# A fitted model's guesses for real and hypothetical materials

[ML-r2SCAN+rVV10] BaMg2Sb2 (P-3m1): mean phonon frequency = 143 cm^-1
[ML-DFT-r2SCAN] Sr3Mn10Ag6Se8S12 (I222): mean phonon frequency = 161 cm^-1
[ML-DFT-r2SCAN] Cd8B6Te16S (Pmm2): mean phonon frequency = 188 cm^-1
[ML-DFT-r2SCAN] CuAcF5 (C2/c): mean phonon frequency = 229 cm^-1
[ML-r2SCAN+rVV10] Sr2TmInSe5 (R3m): mean phonon frequency = 124 cm^-1
[ML-r2SCAN+rVV10] Ba2Sr2BiSb (R-3m): mean phonon frequency = 75 cm^-1
[ML-DFT-r2SCAN] CuGaTeS (Cc): mean phonon frequency = 169 cm^-1
[ML-DFT-r2SCAN] ScMgTc4 (P1): mean phonon frequency = 188 cm^-1
[ML-r2SCAN+rVV10] BaYAgPo3 (Cmcm): mean phonon frequency = 82 cm^-1
[ML-DFT-r2SCAN] C8H14N4O (P-1): mean phonon frequency = 1122 cm^-1
[ML-DFT-r2SCAN] Na2Sb2(N2O4)F6 (C2/c): mean phonon frequency = 366 cm^-1
[ML-DFT-r2SCAN] Sr5Ta4O15 (P-3c1): mean phonon frequency = 323 cm^-1
[ML-DFT-r2SCAN] SrBa2F6 (I4/mmm): mean phonon frequency = 193 cm^-1
[ML-r2SCAN+rVV10] Cd2GaBi3S8 (P213): mean phonon frequency = 168 cm^-1
[ML-r2SCAN+rVV10] LiZnCl3 (Cmc21): mean phonon frequency = 181 cm^-1
[ML-DFT-r2SCAN] Rb3MgVSe2O11 (F-43m): mean phonon frequency = 358 cm^-1
[ML-DFT-r2SCAN] Bi4PoTe4Se (Pm): mean phonon frequency = 80 cm^-1
[ML-r2SCAN+rVV10] Rb2Te (Fm-3m): mean phonon frequency = 69.0 cm^-1
[ML-DFT-r2SCAN] Sc4TiN4 (I4/m): mean phonon frequency = 363 cm^-1
[ML-DFT-r2SCAN] Mn3Ni2Rh4 (Im-3m): mean phonon frequency = 181 cm^-1
[ML-DFT-r2SCAN] Mg2ScSbO6 (P21/c): mean phonon frequency = 383 cm^-1
[ML-r2SCAN+rVV10] ScSi3AgTe7Se (Ima2): mean phonon frequency = 152 cm^-1
[ML-DFT-r2SCAN] PbCsF5 (C2/c): mean phonon frequency = 208 cm^-1
[ML-DFT-r2SCAN] Er5Sn3Ga (Cm): mean phonon frequency = 106 cm^-1
[ML-DFT-r2SCAN] GaTeRhO4F2 (C2): mean phonon frequency = 347 cm^-1
[ML-r2SCAN+rVV10] BiY3Se6 (P21/m): mean phonon frequency = 128 cm^-1
[ML-DFT-r2SCAN] EuZr5MoPt3C (P4mm): mean phonon frequency = 165 cm^-1
[ML-DFT-r2SCAN] Sm3O3(PO4) (C2/m): mean phonon frequency = 388 cm^-1
[ML-DFT-r2SCAN] RbIrCdH6 (P312): mean phonon frequency = 764 cm^-1
[ML-DFT-r2SCAN] SrAg5Ge2 (Immm): mean phonon frequency = 106 cm^-1
[ML-r2SCAN+U] Na2NiW2O8 (P-1): mean phonon frequency = 367 cm^-1
[ML-DFT-r2SCAN] ZrV3C (Pm-3m): mean phonon frequency = 280 cm^-1